Neural-network predictions for materials that may not exist (not first-principles results)

1. Ba(110)/PbWO4(101): ML-r²SCAN+rVV10 (remark: this method failed a lab check) work of adhesion (at most twice the metal's surface energy) 0.70 J/m²
2. Sc2Rh3O6 (I-43m): ML-HSE06 net moment 0.000 μB per atom
3. CrCuNb (P4/nmm, No. 129): ML-r²SCAN elastic constant (C33) 224 GPa
4. N14H16O5 (P-1, No. 2): ML-r²SCAN+rVV10 electron density of states mass 10.8 m_e
5. Ba2AlNpO6 (Fm-3m, No. 225): ML-r²SCAN estimated least direct gap 0.99 eV
6. Zr4InNiC2 (P-6m2, No. 187): ML-r²SCAN universal anisotropy index 0.146
7. Si8As60Te32 glass (at.%): ML-r²SCAN+rVV10 (remark: a learned potential made the glass) mean bond length 2.542 Å
8. LaThSiO4N (P2_1/c, No. 14), at a temperature of 300 K: ML-r²SCAN median lifetime (heat carriers) 7.5 ps
9. Zn3GaAu (P63mc): ML-r²SCAN interband ε2 (1.25 eV) 52.2
10. Ho4Si2O7Se3 (I4_1/amd, No. 141): ML-r²SCAN electron mass (along c) 1.22 m_e
11. Sr2SiSe2S2 (P2_1/m, No. 11), at a temperature of 300 K: ML-r²SCAN+rVV10 median free path (heat carriers) 9.4 nm
12. CsYGeF6 (Cm, No. 8): ML-r²SCAN + SOC valence spin splitting 1.86 meV